Approximate values from a learned model for known or invented materials:

Crystal; Space group; Theory; Reflectance (450 nm) [%]
ThRh2Ge2; I4/mmm; ML-r²SCAN; 44.0
Hf3Zr9Sc12Cr4Ni4; P-42m; ML-r²SCAN; 50.2
La3YAl4GaCo2; P4mm; ML-r²SCAN; 52.6
In2Au4Ga3Ge; P-4m2; ML-r²SCAN; 72.7
CaLaZn2Ge2; P-3m1; ML-r²SCAN; 42.3
NbCoAuZn; C2/m; ML-r²SCAN; 53.9
Y4MgZn8Si3Au4; R-3m; ML-r²SCAN; 50.4
La6Mg7Sc7Ag8; Amm2; ML-r²SCAN; 53.3
Nb4PdP; P4/mcc; ML-r²SCAN; 56.8
Ca12Ho2ScCr2Te4; Cmmm; ML-r²SCAN; 35.1
Mg6In5Sr; Cmmm; ML-r²SCAN; 77.5
Zr2MoGa; P4/mmm; ML-r²SCAN; 54.4